Surrogate-model predictions for known or invented materials

[ML-r2SCAN+rVV10] Cs2YPuAu2S6 (R-3), (11-23) surface: surface energy = 0.49 J/m2
[ML-r2SCAN+rVV10] SrLaFeS4 (P21/m), (010) surface: surface energy = 0.57 J/m2
[ML-r2SCAN+rVV10] plutonium hexaboride(210) slab (#221): work function = 4.09 eV
[ML-r2SCAN] Mg3Sc2Te4 (#71): estimated band gap = 0.00 eV